Estimated by a model fitted to DFT

| formula | method | remark | work of separation per unit area [J m⁻²] |
|---|---|---|---|
| hexagonal Er(10-10)/cubic SrPd2(100) | ML-predicted r2SCAN+rVV10 | - | 2.95 |
| Fm-3m ErAs(100) on P-3m1 Nd2O2Se(01-11) | ML-predicted r2SCAN+rVV10 | this method failed a lab check: work of separation | 1.14 |